Surrogate-model predictions

ScS(100) (Fm-3m)/Cu3VS4(110) (P-43m) junction; ML-estimated r2SCAN+rVV10 (remark: this method failed a lab check: work of separation); ideal work of separation (W_sep) 0.81 J m⁻²